Predictions of a model fitted to DFT for known or invented materials (not first-principles results).

We ran ML-DFT (r2SCAN) on Li8Eu2MgIn (C2/c) and found that its predicted band gap is 0.0 eV.
We ran ML-r²SCAN+rVV10 with HSE06 band edges on the TiNb3O6(10-11)/MgAl2O4(110) heterojunction and found that its VBM of TiNb3O6 relative to MgAl2O4 is 3.0 eV.
When Ho1 Sn4 V1 (#55) is calculated with ML-DFT (r2SCAN), the K_0 is 70 GPa.
We ran ML-r²SCAN with hybrid band edges on amorphous Hf0.8Sn0.2O2 on GaAs (remark: a learned potential made the glass; this method failed a lab check) and found that its ΔE_c (Hf0.8Sn0.2O2 relative to GaAs) is 1.2 eV.
When Ba2 Br2 Cu1 F2 Fe1 (#115) is calculated with ML-DFT (r2SCAN), the electron effective mass m* is 2.3 m₀.
We ran ML-DFT (r2SCAN) on Ba3Ca on amorphous HfO2 with 2 O/nm² between them (remark: a learned potential made the glass) and found that its work of adhesion W_ad for rigid separation is 2.7 J/m^2.
When a-Ga0.8La0.2O1.5 on 4H-SiC is calculated with ML-r²SCAN with hybrid band edges (remark: a learned potential made the glass; this method failed a lab check), the ΔE_c (Ga0.8La0.2O1.5 relative to 4H-SiC) is -0.5 eV.
When Ba3MgU2O9 (P-3m1) is calculated with ML-r²SCAN+U, the electron effective mass m* is 5 m₀.
When Sr9SnI6N3 (P213) is calculated with ML-DFT (r2SCAN) (remark: without LO-TO splitting), the highest optical phonon frequency at Γ is 428 cm^-1.
We ran ML-DFT (r2SCAN) on a Nb3Ta/a-HfSiO4 gate stack, interfacial oxygen 7 nm⁻² (remark: a learned potential made the glass; this method failed a lab check) and found that its WF_eff is 4.4 eV.
When Al1 K1 Rb2 Sb2 (#72) is calculated with ML-r²SCAN+rVV10, the formation energy is -0.6 eV per atom.
We ran ML-r²SCAN+rVV10 on Cd1 H2 I1 N1 (#51) and found that its hole effective mass is 1.0 m₀.